The (11-20) surface of MgNiO2 (R3m) (from the bulk band edges) was studied in ML-HSE06 hybrid DFT, where its VBM depth below vacuum equals 5.99 eV.
Within ML-HSE06 hybrid DFT, a (110)-oriented Li3TaTe4 surface (P-43m, no. 215) (from the bulk band edges) is found to have a VBM depth below vacuum of 5.31 eV.
a (100)-oriented AgGa5Se8 surface (C2, no. 5) (from the bulk band edges) was studied in ML-HSE06 hybrid DFT, where its VBM depth below vacuum equals 5.98 eV.
The (201) surface of Cd2Zn2Te3O (C2) (from the bulk band edges) was studied in ML-r2SCAN+rVV10, where its VBM depth below vacuum equals 5.40 eV.
The (110) surface of Na4ZnBi2 (C2221) (from the bulk band edges) was studied in ML-r2SCAN+rVV10, where its VBM depth below vacuum equals 3.11 eV.
Within ML-r2SCAN meta-GGA, a (120)-oriented Cu2FeRuS4 surface (Pmn21, no. 31) (from the bulk band edges) is found to have a VBM depth below vacuum of 5.42 eV.
Within ML-r2SCAN+rVV10, a (001)-oriented surface of V3O6(TaO4) (P-4m2, no. 115) (from the bulk band edges) is found to have a VBM depth below vacuum of 7.66 eV.
a (01-12)-oriented Sr3CdPtO6 surface (R-3c, no. 167) (from the bulk band edges) was studied in ML-HSE06 hybrid DFT, where its VBM depth below vacuum equals 4.52 eV.
a (111)-oriented CaCdHfS4 surface (P4122, no. 91) (from the bulk band edges) was studied in ML-r2SCAN+rVV10, where its VBM depth below vacuum equals 5.21 eV.
a (110)-oriented GaW4Se8 surface (F-43m, no. 216) (from the bulk band edges) was studied in ML-r2SCAN meta-GGA, where its VBM depth below vacuum equals 4.98 eV.
Within ML-r2SCAN meta-GGA, a (001)-oriented tetragonal spinel zinc germanate surface (from the bulk band edges) is found to have a VBM depth below vacuum of 6.53 eV.
The (10-1) surface of BaNb2O6 (C2/m) (from the bulk band edges) was studied in ML-HSE06 hybrid DFT, where its VBM depth below vacuum equals 7.81 eV.
Within ML-HSE06 hybrid DFT, a (001)-oriented ThHfO4 surface (I41/a, no. 88) (from the bulk band edges) is found to have a VBM depth below vacuum of 8.18 eV.
The (001) surface of Ba2Sn2AsP3 (C2) (from the bulk band edges) was studied in ML-r2SCAN meta-GGA, where its VBM depth below vacuum equals 3.55 eV.
Within ML-HSE06 hybrid DFT, the (311) surface of CaO (Fm-3m) (from the bulk band edges) is found to have a VBM depth below vacuum of 4.78 eV.
a (130)-oriented KSbO2 surface (C2/c, no. 15) (from the bulk band edges) was studied in ML-r2SCAN meta-GGA, where its VBM depth below vacuum equals 4.23 eV.